* InHf2 in P63/mmc: ML-DFT-r2SCAN smallest principal plasma frequency 3.25 eV
* Cu2IrBa6 in Pnnm: ML-DFT-r2SCAN smallest principal plasma frequency 1.44 eV
* ZrIn4Sr in P6/mmm: ML-DFT-r2SCAN smallest principal plasma frequency 3.22 eV
* PdIr9Ti2 in P4/mmm: ML-DFT-r2SCAN smallest principal plasma frequency 3.95 eV
* Sc2Ir5B4 in Pbam: ML-DFT-r2SCAN smallest principal plasma frequency 1.46 eV
* ordered ScHf0.25Zr0.75 in C2/m: ML-DFT-r2SCAN smallest principal plasma frequency 2.85 eV
* NiAs3 in Pmm2: ML-r2SCAN+rVV10 smallest principal plasma frequency 4.21 eV
* GdAuAg in I4/mmm: ML-DFT-r2SCAN smallest principal plasma frequency 3.80 eV
* ZnGa3Au4 in Pmm2: ML-DFT-r2SCAN smallest principal plasma frequency 5.76 eV
* Pt2AgNi in P4/mmm: ML-DFT-r2SCAN smallest principal plasma frequency 5.64 eV
* Rh6Ru6In10ZnY in Cmmm: ML-DFT-r2SCAN smallest principal plasma frequency 3.16 eV
* Ca3Bi2B5Ir3 in Pmc21: ML-r2SCAN+rVV10 smallest principal plasma frequency 1.16 eV
* V2CrAg in P4/mmm: ML-DFT-r2SCAN smallest principal plasma frequency 2.47 eV
* GaPt4Mg in Cmmm: ML-DFT-r2SCAN smallest principal plasma frequency 5.12 eV
* ScRhGe in I4mm: ML-DFT-r2SCAN smallest principal plasma frequency 2.36 eV
* Au3ZnBa4 in Pmm2: ML-DFT-r2SCAN smallest principal plasma frequency 2.38 eV
* Pd4Ir2Ca3 in C2/m: ML-DFT-r2SCAN smallest principal plasma frequency 1.65 eV
* ordered Ti0.5Zr2.5Ru2 in P4/mmm: ML-DFT-r2SCAN smallest principal plasma frequency 2.48 eV
* Zn2Ni2Mg2Sc in R-3m: ML-DFT-r2SCAN smallest principal plasma frequency 4.32 eV
* Dy4Se7 in Pc: ML-DFT-r2SCAN smallest principal plasma frequency 0.04 eV
* CoMn8 in I4/mmm: ML-DFT-r2SCAN smallest principal plasma frequency 2.89 eV
* RhPtPd6Cu4In in P2/c: ML-DFT-r2SCAN smallest principal plasma frequency 3.37 eV
* Pt2Rh4Zn in C2/m: ML-DFT-r2SCAN smallest principal plasma frequency 3.08 eV
* Y8AsP3Te4 in R-3m: ML-DFT-r2SCAN smallest principal plasma frequency 2.50 eV